Surrogate-model predictions

R3c BiAlO3(11-20) on P42/mnm CoF2(100) | ML-estimated r2SCAN+rVV10 | interface separation energy: 1.87 J/m^2
film of Ni (110) [Fm-3m] on PtGe (001) [Pnma] | ML-estimated r2SCAN+rVV10 | interface separation energy: 3.39 J/m^2
film of Tl (0001) [P6_3/mmc] on CoSn2 (101) [I4/mcm] | ML-estimated r2SCAN+rVV10 | interface separation energy: 1.06 J/m^2
film of IrO2 (100) [P4_2/mnm] on TiO2 (101) [P4_2/mnm] | ML-estimated r2SCAN+rVV10 (remark: this method failed a lab check: work of separation) | interface separation energy: 2.85 J/m^2
film of La2BiO2 (103) [I4/mmm] on NbN (100) [Fm-3m] | ML-estimated r2SCAN+rVV10 | interface separation energy: 1.42 J/m^2
film of NbIr3 (100) [Pm-3m] on Ga2Te5 (101) [I4/m] | ML-estimated r2SCAN+rVV10 (remark: this method failed a lab check: work of separation) | interface separation energy: 3.17 J/m^2
film of Ta4N5 (001) [I4/m] on Nb3Si2 (100) [P4/mbm] | ML-estimated r2SCAN+rVV10 | interface separation energy: 3.62 J/m^2
film of Sc3InN (111) [Pm-3m] on CoSi (111) [P2_13] | ML-estimated r2SCAN+rVV10 | interface separation energy: 4.2 J/m^2
film of SmRh (111) [Pm-3m] on Pt3Si (11-1) [C2/m] | ML-estimated r2SCAN+rVV10 | interface separation energy: 3.55 J/m^2
film of LaGa2 (10-11) [P6/mmm] on NbFeSb (110) [F-43m] | ML-estimated r2SCAN+rVV10 (remark: this method failed a lab check: work of separation) | interface separation energy: 2.61 J/m^2
film of In (101) [I4/mmm] on ZnFe2O4 (110) [Fd-3m] | ML-estimated r2SCAN+rVV10 (remark: this method failed a lab check: work of separation) | interface separation energy: 1.25 J/m^2
film of Ti2O (01-11) [P-3m1] on NaInSe2 (10-14) [R-3m] | ML-estimated r2SCAN+rVV10 (remark: this method failed a lab check: work of separation) | interface separation energy: 1.84 J/m^2